Estimated by a model fitted to DFT

| crystal | theory | remark | work of separation [J/m²] |
|---|---|---|---|
| P6/mmm TiB2(10-12) on I4/mmm Ba2ZnN2(101) | ML-r2SCAN+rVV10 | this method failed a lab check: work of separation | 2.4 |
| bcc Na (100)/TaN (10-11) (P-6m2) interface | ML-r2SCAN+rVV10 | - | 1.2 |